# Approximate values from a learned model for known or invented materials (not simulated directly)

Calculations on the monoclinic Na2CuO2 (100) surface in C2/m (from the bulk band edges) with ML-hybrid DFT (HSE06) yield a VBM depth below vacuum of 3.96 eV.
Calculations on the (110) surface of GaCrVO6 in P42nm (from the bulk band edges) with ML-DFT (r2SCAN) yield a VBM depth below vacuum of 6.64 eV.
With ML-r2SCAN+U, we obtain for the orthorhombic Ca2MoO4 (100) surface in Pbca (from the bulk band edges) a VBM depth below vacuum of 4.13 eV.
With ML-r2SCAN+rVV10, we obtain for the (1-12) surface of Ge4Se3O in P-1 (from the bulk band edges) a VBM depth below vacuum of 5.16 eV.
Calculations on the orthorhombic BaSbO2Cl (110) surface in Cmcm (from the bulk band edges) with ML-DFT (r2SCAN) yield a VBM depth below vacuum of 4.55 eV.
Calculations on the monoclinic Na3GeTe3 (100) surface in P2_1/c (from the bulk band edges) with ML-hybrid DFT (HSE06) yield a VBM depth below vacuum of 4.65 eV.
Calculations on the (10-1) surface of AgHgVO4 in C2 (from the bulk band edges) with ML-hybrid DFT (HSE06) yield a VBM depth below vacuum of 7.33 eV.
With ML-r2SCAN+rVV10, we obtain for the hexagonal MoB2S4 (0001) surface in P6_3/mmc (from the bulk band edges) a VBM depth below vacuum of 5.42 eV.
Calculations on the rhombohedral SrHfN2 (10-17) surface in R-3m (from the bulk band edges) with ML-hybrid DFT (HSE06) yield a VBM depth below vacuum of 2.55 eV.
With ML-hybrid DFT (HSE06), we obtain for the trigonal hafnium silicate (2-1-12) surface in P-31m (from the bulk band edges) a VBM depth below vacuum of 8.84 eV.
Calculations on the tetragonal In2TeSe2 (110) surface in I4_1md (from the bulk band edges) with ML-r2SCAN+rVV10 yield a VBM depth below vacuum of 5.65 eV.
Calculations on the rhombohedral MnMoF6 (10-14) surface in R-3 (from the bulk band edges) with ML-r2SCAN+U yield a VBM depth below vacuum of 7.21 eV.
Calculations on the orthorhombic Ga6GeAs4Te5 (011) surface in Imm2 (from the bulk band edges) with ML-hybrid DFT (HSE06) yield a VBM depth below vacuum of 5.16 eV.
Calculations on the (210) surface of KCdBr3 in Pnma (from the bulk band edges) with ML-r2SCAN+rVV10 yield a VBM depth below vacuum of 6.90 eV.
With ML-hybrid DFT (HSE06), we obtain for the monoclinic Cs3BS3 (10-1) surface in C2/c (from the bulk band edges) a VBM depth below vacuum of 4.01 eV.
Calculations on the monoclinic Cu2ZnGeTe2S2 (111) surface in C2 (from the bulk band edges) with ML-DFT (r2SCAN) yield a VBM depth below vacuum of 5.10 eV.